Rough figures, taken from calculations and perturbed at random

## In2O3, F_i with charge -1, bixbyite
approximate r2SCAN results
migration barrier (in all three dimensions): 2.06 eV

## rutile SnO2, +3 state of P on interstitial sites
approximate r2SCAN results
remark: At the lowest form or the saddle a carrier is only weakly bound, and spreads over much of the supercell
migration energy (along [0 0 1]): 1.61 eV

## rutile GeO2, +1 state of interstitially diffusing Br
approximate r2SCAN results
kinetic barrier to long-range diffusion (along [0 0 1]): 0.52 eV

## ZnS (F-43m), interstitial lanthanum diffusion, zinc-blende, charge +3
approximate HSE06 results
kinetic barrier to long-range diffusion (in all three dimensions): 0.59 eV

## GaAs (F-43m), migration of interstitial boron, zinc-blende, charge -1
approximate HSE06 results
migration barrier (in all three dimensions): 0.61 eV

## zinc-blende ZnSe, Ni interstitial [0]
approximate r2SCAN results
rate-limiting migration barrier (in all three dimensions): 0.42 eV

## ZrSiO4 (I41/amd), sulfur migration by the interstitial mechanism, zircon-type, charge -2
approximate HSE06 results
remark: In r2SCAN a form with the displaced host atom further from the guest, or the host further rearranged, lies up to 0.7 eV below the lowest compact form
migration barrier (along [0 0 1]): 0.04 eV

## zinc-blende GaP, La atom at an interstitial site in charge state +3
approximate HSE06 results
hopping barrier for long-range diffusion (in all three dimensions): 1.02 eV

## ZnO, interstitial H atoms in the +1 charge state, wurtzite
approximate r2SCAN results
migration enthalpy (in all three dimensions): 1.18 eV

## Y2O3 (Ia-3), vacancy-mediated Zn_Y (V_Y partner) with charge -4, bixbyite
approximate HSE06 results
remark: The guest and the vacancy have formal charges of one sign, so they may repel, and be kept together only by the definition
migration barrier (in all three dimensions): 2.28 eV

## Sc2O3 (Ia-3), migration of interstitial Br, bixbyite, charge +1
approximate r2SCAN results
migration enthalpy (in all three dimensions): 1.95 eV

## rock-salt ZrN, Si_Zr–V_Zr complex
approximate r2SCAN results
remark: The lowest form has the vacancy as far from the guest as the definition allows, so they may repel, and be kept together only by the definition
energy barrier for diffusion (excluding formation) (in all three dimensions): 2.61 eV

## Al2O3 (R-3c), diffusing Zr interstitials in the +2 charge state, corundum
approximate HSE06 results
rate-limiting migration barrier (along [0 0 1]): 2.61 eV

## TiN, interstitial He atom, rock-salt
approximate r2SCAN results
migration barrier (in all three dimensions): 1.19 eV

## InGaZnO4, -1 state of diffusing Br interstitials, ordered crystalline
approximate r2SCAN results
remark: r2SCAN's barrier changed by -0.40 eV from the smaller supercell to the larger, so it may not be converged in the cell's size; In r2SCAN another form that isn't compact lies up to 0.2 eV below the one that the barrier counts from
rate-limiting migration barrier (along [0 1 0]): 1.08 eV

## CaF2, Sc_Ca–V_Ca complex with charge -1, fluorite-type
approximate HSE06 results
kinetic barrier to long-range diffusion (in all three dimensions): 1.76 eV